# Values estimated by a neural network for possibly hypothetical materials (not first-principles results)

With ML-r²SCAN+rVV10, we obtain for 1L WSe2 on a NiSi2 (111) electrode a work per unit area to rigidly separate the interface of 0.36 J/m2.